ZrMgS3 / ML-estimated highest phonon frequency / 388 cm⁻¹

The ML-estimated highest phonon frequency of CsClN (Pmmn, no. 59) is roughly 1109 cm⁻¹.

Chapter 3 focuses on Nb2Pd4O9, with an ML-estimated highest phonon frequency of 97.6 meV.

Importantly, the ML-estimated highest optical phonon frequency of FeEuSe3 is 6.55 THz.